Estimated by a model fitted to DFT

cubic yttrium oxide, O_i-Mg_Y / ML-predicted HSE06 / binding energy E_b (Mg_Y^{-1} + O_i^{0} ⇌ (Mg_Y-O_i)^{-1}, positive if bound) 0.43 eV
monoclinic HfO2 [P21/c], C on O's site next to Mn on Hf's site / ML-predicted HSE06 / binding energy E_b (C_O^{-2} + Mn_Hf^{-2} ⇌ (C_O-Mn_Hf)^{-4}, positive if bound) -1.17 eV
2H-tungsten diselenide [P6_3/mmc, #194], V_Se-Sc_W / surrogate HSE06 / binding energy E_b (Sc_W^{-2} + V_Se^{0} ⇌ (Sc_W-V_Se)^{-2}, positive if bound) 0.52 eV
zinc-blende GaP [F-43m], K on Ga's site next to P on Ga's site / ML-HSE06 (remark: shallow levels aren't counted) / double donor level (+2/+1) above E_v 0.16 eV
3C-SiC [F-43m], Au on Si's site next to interstitial Cu / ML-estimated HSE06 / binding energy E_b (Au_Si^{0} + Cu_i^{+1} ⇌ (Au_Si-Cu_i)^{+1}, positive if bound) 0.69 eV
zinc-blende SiGe [F-43m], interstitial K next to interstitial Ni, an ordered alloy / estimated HSE06 / binding energy E_b (neutral defects, positive if bound) 0.11 eV
bixbyite indium oxide, carbon hopping between interstitial positions, q = +4 / surrogate r2SCAN / migration barrier 1.77 eV
magnesium oxide, Y_Mg-Mg_O / ML-HSE06 / binding energy E_b (E_F at the CBM, positive if bound) 1.62 eV